Estimates for ideal, clean interfaces

{"formula": "BaO(100) with a Sr2NI(11-20) overlayer", "xc": "ML-r2SCAN+rVV10", "W_sep [J m-2]": 0.65}
{"formula": "CdTe(110) with a Mo3B2(100) overlayer", "xc": "ML-r2SCAN+rVV10", "remark": "this method failed a lab check: work of separation", "W_sep [J m-2]": 1.68}
{"formula": "RbHoO2(0001) with a Sr3P4(100) overlayer", "xc": "ML-r2SCAN+rVV10", "W_sep [J m-2]": 0.29}
{"formula": "CsPbCl3(110) with a Si(110) overlayer", "xc": "ML-r2SCAN+rVV10", "W_sep [J m-2]": 0.64}
{"formula": "P-3m1 HfSe2(0001) on R-3m NaRhO2(0001)", "xc": "ML-r2SCAN+rVV10", "W_sep [J m-2]": 0.79}
{"formula": "HfB12(111) with an AlB2(0001) overlayer", "xc": "ML-r2SCAN+rVV10", "W_sep [J m-2]": 4.87}
{"formula": "α-W(110) with a Ni2Si(001) overlayer", "xc": "ML-r2SCAN+rVV10", "W_sep [J m-2]": 5.06}
{"formula": "ZrTe5(010) with an Ir(100) overlayer", "xc": "ML-r2SCAN+rVV10", "W_sep [J m-2]": 2.01}